C6H7K2NO9S (P-1) was studied in ML-r2SCAN+rVV10, where its universal anisotropic index equals 3.4.
Ca2In6La2Sn3Zn5 (R-3) was studied in ML-DFT-r2SCAN, where its universal anisotropic index equals 0.238.
Within ML-DFT-r2SCAN, Ga2PdSc4Sn (R-3m) is found to have a universal anisotropic index of 3.9.
Within ML-DFT-r2SCAN, Bi4Gd2MgO14Te (C2/m) is found to have a universal anisotropic index of 0.56.
Within ML-DFT-r2SCAN, B5U2 (P2_13) is found to have a universal anisotropic index of 0.084.
Within ML-r2SCAN+U, BaCr18Mn3O38 (P-1) is found to have a universal anisotropic index of 0.33.
Within ML-DFT-r2SCAN, Ca6La3SiSn5Pd6 (P4mm) is found to have a universal anisotropic index of 0.33.
Within ML-DFT-r2SCAN, FrBrF4 (Immm) is found to have a universal anisotropic index of 2.9.
BaLiP3N6 (Pnma) was studied in ML-r2SCAN+rVV10, where its universal anisotropic index equals 0.31.
Sc3FeCuSi2Ir (P-4m2) was studied in ML-DFT-r2SCAN, where its universal anisotropic index equals 0.45.
AgCa2Ni2 (Immm) was studied in ML-DFT-r2SCAN, where its universal anisotropic index equals 0.72.
Within ML-DFT-r2SCAN, Co2La2Mg (Cmmm) is found to have a universal anisotropic index of 0.69.
Er3Zn11 (P4/mmm) was studied in ML-DFT-r2SCAN, where its universal anisotropic index equals 1.05.
Within ML-r2SCAN+rVV10, BiSeTh (P4/nmm) is found to have a universal anisotropic index of 0.73.
Within ML-DFT-r2SCAN, Rh5Zn4Zr (P4/mmm) is found to have a universal anisotropic index of 0.52.
Within ML-DFT-r2SCAN, AgAu5Pd3 (P31m) is found to have a universal anisotropic index of 1.17.
Cu3Ti4 (C2/m) was studied in ML-DFT-r2SCAN, where its universal anisotropic index equals 1.34.
Within ML-DFT-r2SCAN, Al2CoHf3Sc3 (Pmn2_1) is found to have a universal anisotropic index of 0.35.
Ru4Sc5Si (P4/mmm) was studied in ML-DFT-r2SCAN, where its universal anisotropic index equals 0.41.
Within ML-DFT-r2SCAN, Dy6Er4S18Sn3Ti (P3m1) is found to have a universal anisotropic index of 0.37.
Within ML-r2SCAN+rVV10, Te3Ti2 (R-3) is found to have a universal anisotropic index of 0.241.
Within ML-DFT-r2SCAN, Ca3La6ZnNi4Au7 (C2) is found to have a universal anisotropic index of 0.47.
Lu2S4Zn (Fd-3m) was studied in ML-DFT-r2SCAN, where its universal anisotropic index equals 0.189.
Within ML-DFT-r2SCAN, CaFeNi12Pt3 (P4/mmm) is found to have a universal anisotropic index of 0.47.
Within ML-DFT-r2SCAN, Ir4Mg5Sn (C2/m) is found to have a universal anisotropic index of 1.06.
Within ML-r2SCAN+U, CoMg2O6W (P2_1/c) is found to have a universal anisotropic index of 0.201.
Within ML-DFT-r2SCAN, V4PdPt5 (P4/mmm) is found to have a universal anisotropic index of 0.85.
Within ML-DFT-r2SCAN, Co5Cu6 (Immm) is found to have a universal anisotropic index of 1.60.
RbCuCoO2 (P-1) was studied in ML-r2SCAN+U, where its universal anisotropic index equals 4.2.
Co2Rh9Zn (P4/mmm) was studied in ML-DFT-r2SCAN, where its universal anisotropic index equals 0.82.
Within ML-r2SCAN+rVV10, hafnium monosulfide (P4/nmm) is found to have a universal anisotropic index of 3.2.
Ba6Zn2Ga (Pmma) was studied in ML-DFT-r2SCAN, where its universal anisotropic index equals 0.41.